Estimates, from a fitted model

# ML-estimated refraction index; ML-estimated thermal expansion coefficient [×10⁻⁶ K⁻¹]
Li₆MgTe₄O₁₆ | 1.83 15.9
K₂Zn(TeO₃)₂ (space group R3̄m) | 1.83 24.1
ZnN₁.₉₆Sb₀.₀₄H₆Br₂ (space group Imma) | 1.72 26.6
Zn₃Bi₂O₆ (space group Pnnm) | 2.23 10.3
TaPO₄ | 1.93 8.4
NaH₃Se₂S₆ | 2.17 28.2
ClMnS₂Y | 2.29 11.9
Al₆Ca₄O₁₂S | 1.64 4.6
GeZnO₃ | 1.97 8.2
CaCd(SiO3)2 | 1.73 8.5
K₂MgAlF₇ | 1.38 18.9
O₈Si₂SrY₂ | 1.75 7.4
Nd₃AlO₆ | 1.97 9.4
TlBrO₄ (space group Pnma) | 1.83 36.4
NaPrC₂N₄ | 1.96 16.7
K₂Pd₂S₃O₁₂ | 1.69 20.3
Li₂Eu₃Fe₅IrO₁₅ | 2.45 9.4
Zr3Ti2Pb4.5Ba0.5O15 | 2.45 6.7
Nd0.4B0.6As | 3.94 8.7
Zn₀.₀₂₉₆Cd₀.₉₅₆₄Sb₀.₂₅₉Te₀.₇₅₅ | 2.98 6.1
NCl₅ | 1.89 36.4
Ca₀.₉₄Sr₀.₀₆TiO₃ | 2.37 12.8
Ca₀.₉₆Mg₀.₀₄CuO₂ | 2.52 14.1
CaNiGeS4 | 2.46 13.2